formula; symmetry; case; theory; remark; result
Ir(001)/Mg-ended KMgF₃(001) stack; -; -; ML-r²SCAN+rVV10 with HSE06 band edges; -; electron injection barrier 5.37 eV
Cu (copper); -; (110)-oriented surface; ML-r2SCAN meta-GGA; -; γ_surf 1.84 J/m2
Ba₂CdO₆Re; No. 225; -; ML-r2SCAN meta-GGA; -; heat of formation -2.32 eV atom⁻¹
BeGeP2; Pna21; (010) surface; ML-r2SCAN meta-GGA; -; γ_surf 1.01 J/m2
IrLi₅Mg₃O₁₂Ti₃; No. 2; -; ML-r²SCANh; -; static relative permittivity 22.0
As₆H₄N₂O₇U; No. 5; -; ML-r²SCAN+rVV10; -; effective mass of holes 3.8 m_0
Ba₃InN₃; No. 10; -; ML-r2SCAN meta-GGA; -; predicted band-gap energy 0.64 eV
Cr (chromium); No. 229; dilute Sb solute; ML-r2SCAN meta-GGA; -; solution energy relative to the elemental solute 1.21 eV
Al₂NiTb; No. 63; -; ML-r2SCAN meta-GGA; -; r2SCAN plasma frequency 3.88 eV
H₁₀C₈SN₆O₄; No. 166; chlorine at an interstitial site; an ML model of the study of a defect (r²SCAN, against HSE06's band edges); further charges may be stable; defect formation energy (DFE) with EF at the center of the band gap, under defect-favoring growth conditions 2.36 eV
I41/amd Sn(100) on Fm-3m Na2Se(110); -; -; ML-r²SCAN+rVV10; this method failed a lab check; work of separation 0.49 J/m2
CrGaO₆Ti; No. 173; -; ML-HSE06 hybrid DFT; -; optical dielectric constant 6.56